Estimates from a network trained on simulations for possibly hypothetical materials

formula & space group & system & theory & formation enthalpy [eV] \\
\hline
Dy2Ta3Sn4 & Pnma & neutral Ta vacancy, Ta-rich & ML-r2SCAN meta-GGA & 1.46 \\
Li2HfN2 & P-3m1 & neutral N vacancy, N-rich & ML-r2SCAN+D4 & 4.73 \\